Surrogate-model predictions

Ta2Se(001)/cubic CsPbBr3(100) / ML-predicted r²SCAN+rVV10 (remark: this method failed a lab check: work of separation) / ideal work of separation (W_sep) 0.34 J m-2
I-42m Cu2CdSnTe4(001) on I4/mmm BaO2(001) / ML-predicted r²SCAN+rVV10 / ideal work of separation (W_sep) 0.38 J m-2
InTe(100)/AgScO2(01-12) / ML-predicted r²SCAN+rVV10 (remark: this method failed a lab check: work of separation) / ideal work of separation (W_sep) 0.65 J m-2
P63/mmc Er(0001) on Pm-3m TiRu(111) / ML-predicted r²SCAN+rVV10 / ideal work of separation (W_sep) 3.96 J m-2
Im-3m V(100) on P63/mmc SrIn2P2(0001) / ML-predicted r²SCAN+rVV10 (remark: this method failed a lab check: work of separation) / ideal work of separation (W_sep) 2.24 J m-2
CuZn(110)/baddeleyite-type ZrO2(111) / ML-predicted r²SCAN+rVV10 (remark: this method failed a lab check: a work of adhesion's change between two substrates) / separation work 0.9 J m-2
CoSn(10-10)/Ti3SiC2(0001) / ML-predicted r²SCAN+rVV10 / ideal work of separation (W_sep) 4.28 J m-2
ZrIr3(111)/NbPd3(112) / ML-predicted r²SCAN+rVV10 / ideal work of separation (W_sep) 5.15 J m-2
WB(001)/Fe(110) / ML-predicted r²SCAN+rVV10 / ideal work of separation (W_sep) 5.15 J m-2
TaAs2(20-1)/KCuO2(010) / ML-predicted r²SCAN+rVV10 (remark: this method failed a lab check: work of separation) / ideal work of separation (W_sep) 0.34 J m-2
Pmmn Cu3Al(001) on Pm-3m LaMg(111) / ML-predicted r²SCAN+rVV10 / ideal work of separation (W_sep) 2.48 J m-2
PrHg(110)/Ge2Sb2Te5(0001) / ML-predicted r²SCAN+rVV10 (remark: this method failed a lab check: work of separation) / ideal work of separation (W_sep) 1.39 J m-2